Estimated by a model fitted to DFT

At the surrogate r2SCAN+rVV10 level, the HfTe3(001) [P21/m]/Cu3NbSe4(110) [P-43m] interface (remark: this method failed a lab check: work of separation) shows a work of separation (WoS) of 0.55 J m-2.
According to surrogate r2SCAN+rVV10, Cmcm BaZnOS(110) on P63mc CdS(10-10) has a work of separation (WoS) of 0.94 J m-2.
According to surrogate r2SCAN+rVV10, the TmAu(100) [Pm-3m]/Ca(111) [Fm-3m] interface has a work of separation (WoS) of 2.19 J m-2.
According to surrogate r2SCAN+rVV10, the CuAu(101)–ScN(001) interface (remark: this method failed its lab check) has an interfacial cleavage energy of 1.28 J m-2.
At the surrogate r2SCAN+rVV10 level, the PbS(111) [Fm-3m]/AlSb(111)B [F-43m] interface shows a work of separation (WoS) of 1.13 J m-2.
At the surrogate r2SCAN+rVV10 level, the CoAl(110)–Sr-ended SrZrO3(010) interface (remark: this method failed a lab check: a work of adhesion's change between two substrates) shows an interfacial cleavage energy of 0.96 J m-2.
At the surrogate r2SCAN+rVV10 level, the GeTe(110) [Fm-3m]/TlCl(100) [Pm-3m] interface shows a work of separation (WoS) of 0.25 J m-2.
At the surrogate r2SCAN+rVV10 level, the Al4CO4(110) [Cmc21]/K2Te(111) [Fm-3m] interface shows a work of separation (WoS) of 0.71 J m-2.
At the surrogate r2SCAN+rVV10 level, the Nb3Te4(10-10) [P63/m]/LiO(11-20) [P63/mmc] interface (remark: this method failed a lab check: work of separation) shows a work of separation (WoS) of 1.99 J m-2.
At the surrogate r2SCAN+rVV10 level, Fm-3m YB12(100) on I4/mmm Gd2BiO2(001) shows a work of separation (WoS) of 3.04 J m-2.
According to surrogate r2SCAN+rVV10, C2/m TaAs2(20-1) on P-3m1 CaMg2As2(10-11) (remark: this method failed a lab check: work of separation) has a work of separation (WoS) of 0.83 J m-2.
According to surrogate r2SCAN+rVV10, the ZnF2(100) [P42/mnm]/Zr2N2S(0001) [P63/mmc] interface has a work of separation (WoS) of 1.25 J m-2.
According to surrogate r2SCAN+rVV10, Pm-3m TbHg(110) on F-43m AlP(110) (remark: this method failed a lab check: work of separation) has a work of separation (WoS) of 1.95 J m-2.
At the surrogate r2SCAN+rVV10 level, Fm-3m Li2Se(110) on R-3c Al2O3(0001) shows a work of separation (WoS) of 1.47 J m-2.
At the surrogate r2SCAN+rVV10 level, the SrMg(100) [Pm-3m]/PrScO3(100) [Pnma] interface (remark: this method failed a lab check: work of separation) shows a work of separation (WoS) of 1.18 J m-2.
According to surrogate r2SCAN+rVV10, the Tl(10-10) [P63/mmc]/GdTaO4(001) [P2/c] interface (remark: this method failed a lab check: work of separation) has a work of separation (WoS) of 0.5 J m-2.
According to surrogate r2SCAN+rVV10, the Au(100) [Fm-3m]/Pd4S(110) [P-421c] interface has a work of separation (WoS) of 2.98 J m-2.
According to surrogate r2SCAN+rVV10, the LiTl(110) [Pm-3m]/AlGaAs2(112) [P-4m2] [zincblende (110)] interface (remark: this method failed a lab check: work of separation) has a work of separation (WoS) of 0.95 J m-2.
According to surrogate r2SCAN+rVV10, the Au(001)–Li-ended LiAlO2(101) interface (remark: this method failed a lab check: a work of adhesion's change between two substrates) has an interfacial cleavage energy of 0.63 J m-2.
According to surrogate r2SCAN+rVV10, P4/nmm InBi(001) on Cmcm VB(010) has a work of separation (WoS) of 2.59 J m-2.
At the surrogate r2SCAN+rVV10 level, Ir(001) on MgB2(10−11) (aluminium diboride structure) (remark: this method has passed no lab check, and failed one on pairs that react) shows an interfacial cleavage energy of 4.56 J m-2.
At the surrogate r2SCAN+rVV10 level, Fm-3m ThGe(100) on Im-3m Li(111) shows a work of separation (WoS) of 1.38 J m-2.
At the surrogate r2SCAN+rVV10 level, the TiAlN2(001) [P4/mmm] [rock salt (100)]/AlAs(110) [F-43m] interface (remark: this method failed a lab check: work of separation) shows a work of separation (WoS) of 1.22 J m-2.
At the surrogate r2SCAN+rVV10 level, the Au(111) [Fm-3m]/Nd2O2S(0001) [P-3m1] interface (remark: this method failed a lab check: work of separation) shows a work of separation (WoS) of 0.9 J m-2.
According to surrogate r2SCAN+rVV10, P63/mmc BaAgSb(10-10) on R-3c GaF3(01-12) has a work of separation (WoS) of 0.71 J m-2.
At the surrogate r2SCAN+rVV10 level, the LaGa2(0001) [P6/mmm]/ZnS(111)B [F-43m] interface (remark: this method failed a lab check: work of separation) shows a work of separation (WoS) of 2.14 J m-2.
At the surrogate r2SCAN+rVV10 level, P4/mmm NbIr(101) on Fd-3m MgCu2(100) shows a work of separation (WoS) of 3.31 J m-2.
According to surrogate r2SCAN+rVV10, the Na(100) [Im-3m]/Ir2P(100) [Fm-3m] interface has a work of separation (WoS) of 1.9 J m-2.
According to surrogate r2SCAN+rVV10, Pm-3n Mo3Si(110) on Immm Nb3B4(001) has a work of separation (WoS) of 4.61 J m-2.
At the surrogate r2SCAN+rVV10 level, P63/mmc Pt2Si3(10-10) on Pm-3m CoAl(100) shows a work of separation (WoS) of 4.93 J m-2.
At the surrogate r2SCAN+rVV10 level, the Pt2Ge(10-11) [P-62m]/SrSn(010) [Cmcm] interface shows a work of separation (WoS) of 2.07 J m-2.
According to surrogate r2SCAN+rVV10, the Cu(100) [Fm-3m]/BaCu4S3(010) [Cmcm] interface (remark: this method failed a lab check: work of separation) has a work of separation (WoS) of 1.32 J m-2.